Approximate values: calculated results with some random noise added.

Entry for PtS2 on WS2 (remark: this method failed a lab check: barrier for holes): approximate r2SCAN+rVV10 with HSE06 band edges VBM of WS2 relative to PtS2 = about 1.16 eV.
For antimony substituted for nitrogen at the interface of AlN grown on GaN(0001) (2.85×10¹⁴ atoms/cm²), the energy at the N site in the second atomic layer of GaN relative to the main interface site at the approximate r2SCAN meta-GGA level of theory is about 0.00 eV.
The (0/+) level's depth below the conduction band minimum for the oxygen-hafnium pair (O_N–Hf_Al) in wurtzite AlN, according to approximate HSE06 hybrid DFT, is 1.7 eV.
For a substitutional Zn impurity (Ge or Si site) at the Ge-on-Si(001) interface (0.84×10¹⁴ atoms/cm²), we find the approximate r2SCAN meta-GGA segregation energy relative to bulk silicon to be about -0.8 eV.
Applied to a NiSi2 (110) contact to monolayer SnSe, approximate r2SCAN+rVV10 gives the energy per unit area to separate the interface into unrelaxed slabs as 0.69 J m-2.
We report the approximate r2SCAN+rVV10 with HSE06 band edges VBM of CdS relative to Y2SiO5 for hexagonal CdS (10-10)/Y2SiO5 (10-1) as about 2.05 eV.
At the approximate r2SCAN+rVV10 with HSE06 band edges level, the CBM of GaTe relative to Bi2Te3 for a GaTe/Bi2Te3 heterobilayer is 2.16 eV.
Evaluating the highest transition-state energy among solute hops for vacancy-assisted diffusion of substitutional scandium on zinc sites in wurtzite ZnO (P63mc, singly negative) with approximate HSE06 hybrid DFT gives about 1.1 eV.
In the approximate r2SCAN meta-GGA description of vacancy-assisted diffusion of substitutional germanium on tungsten sites in bcc W (Im-3m), the Arrhenius activation energy for diffusion is 5.53 eV.
Using approximate r2SCAN meta-GGA, we find that the E_seg (relative to bulk GaAs) for carbon substituted for arsenic at the interface of AlAs grown on GaAs(001) (1.56×10¹⁴ atoms/cm²) is -0.49 eV.
In approximate r2SCAN+rVV10, the energy per unit area to separate the interface into unrelaxed slabs associated with a Sc (0001) contact to monolayer GaTe (remark: the sheet didn't stay whole) is about 2.93 J m-2.
